At the ML-PBEsol+U level, Co1 O6 Ru1 Sr1 (P312) shows a maximum harvesting FOM (e_31,f)²/(ε_0ε_r) of 2.1 GPa.
According to ML-r2SCAN+rVV10 and r2SCAN, Ba8TeP4Se (I-42d) has a maximum harvesting FOM (e_31,f)²/(ε_0ε_r) of 0.1 GPa.
According to ML-r2SCAN+rVV10 and r2SCAN, CuGa2AsTe2 (I-4m2) has a maximum harvesting FOM (e_31,f)²/(ε_0ε_r) of 0.2 GPa.
At the ML-r2SCAN+U and HSE06 level, Fe9 Li21 O32 V1 (Cc) shows a maximum harvesting FOM (e_31,f)²/(ε_0ε_r) of 1.2 GPa.
According to ML-r2SCAN+rVV10 and r2SCAN, Ag2ScAlSe4 (I-4) has a maximum harvesting FOM (e_31,f)²/(ε_0ε_r) of 1.5 GPa.
At the ML-r2SCAN+rVV10 and r2SCAN level, NaCaAt3 (R3c) shows a maximum harvesting FOM (e_31,f)²/(ε_0ε_r) of 0.1 GPa.
At the ML-r2SCAN and HSE06 level, La3GaO6 (Cmc21) shows a maximum harvesting FOM (e_31,f)²/(ε_0ε_r) of 0.7 GPa.
At the ML-r2SCAN+U and HSE06 level, Cu1 Ni2 O6 Se1 (P1) shows a maximum harvesting FOM (e_31,f)²/(ε_0ε_r) of 11.8 GPa.
At the ML-r²SCAN level, B1 La1 O8 V2 (R3m) shows a maximum harvesting FOM (e_31,f)²/(ε_0ε_r) of 3.0 GPa.
At the ML-r2SCAN+rVV10 and r2SCAN level, SeBr4 (P212121) shows a maximum harvesting FOM (e_31,f)²/(ε_0ε_r) of 0.0 GPa.
According to ML-r²SCAN, Ge2 K1 N3 (P4bm) has a maximum harvesting FOM (e_31,f)²/(ε_0ε_r) of 0.8 GPa.
At the ML-r2SCAN+rVV10 and r2SCAN level, Cr1 Ga1 Mg1 Se2 Te2 (P1) shows a maximum harvesting FOM (e_31,f)²/(ε_0ε_r) of 0.3 GPa.